Estimated by a model fitted to DFT

P4/mmm CoPt(100) on Fm-3m RbI(110) was studied in ML-estimated r²SCAN+rVV10 (remark: this method failed a lab check: work of separation), where its ideal work of separation (W_sep) equals 0.68 J m-2.
P4/mbm Ta3B2(110) on Fd-3m MgCu2(111) was studied in ML-estimated r²SCAN+rVV10, where its ideal work of separation (W_sep) equals 3.76 J m-2.
Within ML-estimated r²SCAN+rVV10, the R3̄m Bi₄Se₃(0001)/R3̄ ZnPtF₆(011̄2) interface (remark: this method failed a lab check: work of separation) is found to have an ideal work of separation (W_sep) of 0.58 J m-2.
Within ML-estimated r²SCAN+rVV10, Pm-3n V3Ge(100) on I4/mcm Ni2B(101) is found to have an ideal work of separation (W_sep) of 4.26 J m-2.
Within ML-estimated r²SCAN+rVV10, the P6₃/mmc NiAs(101̄1)/P6₃/mmc Zn(0001) interface is found to have an ideal work of separation (W_sep) of 1.85 J m-2.
Within ML-estimated r²SCAN+rVV10, the P4/mbm Hf₃Si₂(110)/P2₁/m NbSe₃(001) interface is found to have an ideal work of separation (W_sep) of 4.06 J m-2.
P-4m2 AlInAs2(001) [zincblende (100)] on F-43m ScNiSb(110) was studied in ML-estimated r²SCAN+rVV10, where its ideal work of separation (W_sep) equals 1.12 J m-2.
Tl(0001) on KBr(110) (rock salt structure) was studied in ML-estimated r²SCAN+rVV10 (remark: this method failed a lab check: a work of adhesion's change between two substrates), where its separation work equals 0.3 J m-2.
Within ML-estimated r²SCAN+rVV10, Pnnm PtGe2(110) on Im-3m Na(110) is found to have an ideal work of separation (W_sep) of 1.16 J m-2.
Within ML-estimated r²SCAN+rVV10, Fddd TiSi2(010) on Cmcm ScSi(111) is found to have an ideal work of separation (W_sep) of 2.22 J m-2.
Within ML-estimated r²SCAN+rVV10, the Fm3̄m Rh(111)/Cmce Ga(001) interface is found to have an ideal work of separation (W_sep) of 3.7 J m-2.
Within ML-estimated r²SCAN+rVV10, Be(0001)/Mo₂N(001) (remark: this method has passed no lab check, and failed one on pairs that react) is found to have a separation work of 3.27 J m-2.
Within ML-estimated r²SCAN+rVV10, the Pnma ZrPtGe(001)/Fd3̄m Ge(100) interface (remark: this method failed a lab check: work of separation) is found to have an ideal work of separation (W_sep) of 2.73 J m-2.
the Fm3̄m Ir(110)/P2₁/m MoTe₂(001) interface was studied in ML-estimated r²SCAN+rVV10, where its ideal work of separation (W_sep) equals 1.91 J m-2.
Within ML-estimated r²SCAN+rVV10, I4/mcm W2B(101) on Pnma PdGe(101) is found to have an ideal work of separation (W_sep) of 3.62 J m-2.
the Fm3̄m Ca(111)/C2/c MgGeO₃(111̄) interface was studied in ML-estimated r²SCAN+rVV10 (remark: this method failed a lab check: work of separation), where its ideal work of separation (W_sep) equals 2.36 J m-2.
Within ML-estimated r²SCAN+rVV10, the Fm3̄m Cu(111)/P4₂/mcm AgTaF₆(001) interface (remark: this method failed a lab check: work of separation) is found to have an ideal work of separation (W_sep) of 0.87 J m-2.
Within ML-estimated r²SCAN+rVV10, F-43m DyNiSb(100) on C2/m Al2O3(100) is found to have an ideal work of separation (W_sep) of 0.76 J m-2.
P4/mmm CuAu(001) on Pm-3m BaSnO3(100) was studied in ML-estimated r²SCAN+rVV10 (remark: this method failed a lab check: work of separation), where its ideal work of separation (W_sep) equals 2.25 J m-2.
Within ML-estimated r²SCAN+rVV10, the P3̄m1 SnS₂(0001)/Fd3̄m C(111) interface is found to have an ideal work of separation (W_sep) of 1.45 J m-2.
the I4₁/amd Mo₂N(100)/Cmcm YSi(010) interface was studied in ML-estimated r²SCAN+rVV10, where its ideal work of separation (W_sep) equals 2.26 J m-2.
Within ML-estimated r²SCAN+rVV10, the P6₃/mmc Tm(0001)/I4/mmm TaNi₂(001) interface is found to have an ideal work of separation (W_sep) of 4.1 J m-2.
Within ML-estimated r²SCAN+rVV10, Pd(001)/Mo-terminated Mo₃Si(110) (remark: this method has passed no lab check, and failed one on pairs that react) is found to have a separation work of 4.7 J m-2.
I4/mmm ZrH2(101) on Pm-3m YPt3(110) was studied in ML-estimated r²SCAN+rVV10, where its ideal work of separation (W_sep) equals 3.68 J m-2.